Values estimated by a neural network for known or invented materials (not simulated directly)

Task: estimate the ML-r2SCAN+rVV10 result for orthorhombic Bi2 Sb2 Sr5 (space group Cmce).
Answer: distance to the next conduction band 0.02 eV

Task: estimate the ML-r2SCAN+rVV10 result for PuHg3Pb8S4Cl18 (space group P1).
Answer: distance to the next conduction band 0.21 eV

Q: What does ML-r²SCAN give for triclinic At1 H1 O6 Sr2 (space group P1)?
A: The distance to the next conduction band is 3.41 eV.

Task: estimate the ML-r2SCAN+rVV10 result for monoclinic Ag1 Cl6 K2 Y1 (space group P21/c).
Answer: distance to the next conduction band 0.04 eV

Q: What does ML-r2SCAN+rVV10 give for LiSbSe2 (space group Pnma)?
A: The distance to the next conduction band is 0.01 eV.

Q: What does ML-r²SCAN give for monoclinic K2 Na2 O4 Pb1 (space group C2/m)?
A: The distance to the next conduction band is 3.42 eV.

Q: What does ML-r2SCAN+rVV10 give for Rb3I2Br (space group Immm)?
A: The distance to the next conduction band is 1.22 eV.

Q: What does ML-r²SCAN give for monoclinic Ge1 Nd2 O5 (space group C2/c)?
A: The distance to the next conduction band is 0.72 eV.